formula, space group, functional, absorption threshold for vertical transitions at α = 1 μm⁻¹ [eV]
HScO2, P21/c, ML-r²SCAN+rVV10 shifted to the HSE06 gap, 6.53